# ML estimates for known or invented materials (not calculations)

We ran ML-r²SCAN+rVV10 with HSE06 band edges on Cd-site In (In_Cd) in ordered CdTe0.25Se0.25S0.5 (I-42m) (in the growth environment that most promotes this defect) (remark: further charges may be stable) and found that its formation energy in the -1 charge state with the Fermi level at the valence band maximum is 2.96 eV.

We ran ML-r²SCAN+rVV10 with HSE06 band edges on interstitial As (As_i) in ordered In0.875Ga0.125As (F-43m) (in the growth environment that most promotes this defect) (remark: further charges may be stable) and found that its formation energy in the -1 charge state with the Fermi level at the valence band maximum is 3.33 eV.

We ran ML-r²SCAN+rVV10 with HSE06 band edges on O on S's site in Zn4(P2S6)3 (C2/m) (in the growth that favours it most) (remark: further charges may be stable) and found that its formation energy in the -1 charge state with the Fermi level at the valence band maximum is 3.33 eV.

When Sc on Rb's site in Rb6Ni6PdPt7S17 (C2) (in the growth that favours it most) is calculated with ML-r²SCAN+rVV10 with HSE06 band edges (remark: further charges may be stable), the formation energy in the -1 charge state with the Fermi level at the valence band maximum is 4.67 eV.

We ran ML-r²SCAN with HSE06 band edges on Bi-site Ni (Ni_Bi) in Ba2Bi2O5 (P21/c) (in the growth environment that most promotes this defect) (remark: further charges may be stable) and found that its formation energy in the -1 charge state with the Fermi level at the valence band maximum is 2.83 eV.

We ran ML-r²SCAN with HSE06 band edges on a Si monovacancy (V_Si) in BeZnSi2P4 (I-4) (in the growth environment that most promotes this defect) (remark: further charges may be stable) and found that its formation energy in the -1 charge state with the Fermi level at the valence band maximum is 4.24 eV.

When Ge-site N (N_Ge) in Ba2Ge (Pnma) (in the growth environment that most promotes this defect) is calculated with ML-r²SCAN with HSE06 band edges (remark: further charges may be stable), the formation energy in the -1 charge state with the Fermi level at the valence band maximum is 1.73 eV.

We ran ML-r²SCAN with HSE06 band edges on Sb on Ge's site in Ag2MgGeS4 (I-4) (in the growth that favours it most) (remark: further charges may be stable) and found that its formation energy in the -1 charge state with the Fermi level at the valence band maximum is 2.79 eV.